Surrogate-model predictions

* rutile GeO2, Cd on Ge's site next to Zn on Ge's site: ML-predicted HSE06 pair binding energy (Cd_Ge(-1) + Zn_Ge(0) → Cd_Ge–Zn_Ge(-1)) 0.89 eV
* cuprite Cu2O, F on O's site next to N on O's site: ML-predicted HSE06 fixed-charge binding energy (q = +1) 0.07 eV